# Surrogate-model predictions for possibly hypothetical materials

ML-r²SCAN gives amorphous Si$_{21.6}$Al$_{18.4}$O$_{38.4}$N$_{21.6}$ (remark: a learned potential made the glass) an E$_{form}$ of -2.26 eV per atom.
ML-r²SCAN gives amorphous La$_{19.3}$Si$_{11.4}$Ta$_5$O$_{64.3}$ (remark: a learned potential made the glass) an E$_{form}$ of -3.41 eV per atom.
ML-r²SCAN+D3 gives amorphous As8Te50Si42 (remark: a learned potential made the glass) an E$_{form}$ of 0.02 eV per atom.
ML-r²SCAN gives amorphous Si69Al25Sc6 oxynitride with 31% N (remark: a learned potential made the glass) an E$_{form}$ of -2.35 eV per atom.
ML-r²SCAN gives amorphous Si$_{32.4}$Ti$_{2.9}$Y$_{1.5}$O$_{43.6}$N$_{19.6}$ (remark: a learned potential made the glass) an E$_{form}$ of -2.29 eV per atom.
ML-r²SCAN+D3 gives amorphous gallium-arsenic-selenium (11 at.% Ga, 20 at.% As and 69 at.% Se) (remark: a learned potential made the glass) an E$_{form}$ of -0.14 eV per atom.
ML-r²SCAN+D3 gives amorphous TeS$_4$ (remark: a learned potential made the glass) an E$_{form}$ of 0.08 eV per atom.
ML-r²SCAN predicts that amorphous Si$_{22.1}$Sc$_{8.5}$Mg$_{6.3}$O$_{63.2}$ (remark: a learned potential made the glass) has an E$_{form}$ of -3.08 eV per atom.